Formula, Symmetry, Case, Theory, Remark, Result
BaSi2O5, Pnma, Al on Si's site, ML-r2SCAN with HSE06 band edges, further charges may be stable, transition level below conduction band (0/-1) 5.0 eV
monoclinic CaZnP4O12, #15, at 300 K, ML-r2SCAN, -, median speed (heat carriers) 2.6 km/s
triclinic Na2CaCd3Pd3O8, #1, -, ML-r2SCAN+rVV10, -, predicted gap slope with log volume -1.7 eV
MgO2, Cmcm, -, ML-r2SCAN shifted to the HSE06 gap, -, refractive index at 589 nm 1.7
Fe5Sb2Se2, P42/m, -, ML-r2SCAN, -, size of the spin polarisation at Fermi level 13 %
monoclinic B2OF4, #15, -, ML-r2SCAN+rVV10, -, Debye temperature of the mean phonon frequency 1082 K
tetragonal Na3CuO3, #136, -, ML-r2SCAN shifted to the HSE06 gap, -, onset of direct absorption at 10 per μm 3.2 eV
tetragonal LiGa, #141, -, ML-r2SCAN, -, reflectance (dip in reflectance) 53 %
tetragonal Y2MnNiIr2Al2, #115, -, ML-r2SCAN, -, sunlight absorbed by an opaque piece 45 %
monoclinic Ca5Sc5Cu3Ni2Te15, #11, -, ML-r2SCAN+rVV10, -, hydrostatic bulk modulus 48 GPa
orthorhombic Hf5C4N, #71, -, ML-r2SCAN, -, interband ε2 (0.5 eV) 18
tetragonal NiTi4Zn5, #123, -, ML-r2SCAN, "probably metallic, and in good metals electrons carry most of the heat", minimum lattice thermal conductivity 1.1 W/(m K)
orthorhombic MnZn6Cu4Ag5, #38, -, ML-r2SCAN, -, states at Fermi level with spin-orbit coupling 0.28 per eV per atom
triclinic Ge2MoO7, #2, -, ML-r2SCAN, -, highest polar longitudinal frequency 994 cm-1
orthorhombic Zr2MnIn, #51, -, ML-r2SCAN, -, spin polarisation at Fermi level -4 %
Ca6Se3SO2, C2/c, -, ML-r2SCAN+rVV10, -, vibrational free energy (1000 K) -342 meV/atom